| formula | symmetry | system | theory | remark | transition level above valence band (0/-1) [eV] |
|---|---|---|---|---|---|
| CsMgBr₃ | P6₃/mmc | Cs antisite on the Mg site | ML-hybrid DFT (HSE06) | further charges may be stable | 0.93 |
| ordered AlP₀.₂₅As₀.₇₅ | P4̄3m | Ti on the Al site | ML-r2SCAN+rVV10 with HSE06 band edges | further charges may be stable | 1.85 |